# Predictions of a model fitted to DFT for materials that may not exist (not first-principles results)

| compound | symmetry | case | functional | lattice thermal conductivity in 100 nm grains [W/(m K)] |
|---|---|---|---|---|
| AlInAu<sub>2</sub>N<sub>4</sub> | Pmc2<sub>1</sub> | 300 K | ML-r²SCAN | 13.2 |
| Fr2MnF4 | R-3c | at 300 K | ML-r2SCAN+U | 0.89 |
| CaRuF6 | R-3 | at 300 K | ML-r²SCAN | 1.63 |
| BaHg<sub>2</sub>O<sub>2</sub>Br<sub>2</sub> | P4/mbm | 300 K | ML-r²SCAN | 0.75 |
| LaY<sub>2</sub>Bi<sub>3</sub>S<sub>9</sub> | P6<sub>3</sub>/mcm | 300 K | ML-r2SCAN+rVV10 | 1.18 |
| zinc indate (ZnIn<sub>2</sub>O<sub>4</sub>) | Imma | 300 K | ML-r²SCAN | 6.2 |
| Cd<sub>2</sub>Sn<sub>2</sub>Te<sub>3</sub>Se | P1 | 300 K | ML-r2SCAN+rVV10 | 0.85 |
| Ni<sub>2</sub>MoS<sub>4</sub> | P-42m | 300 K | ML-r2SCAN+rVV10 | 3.82 |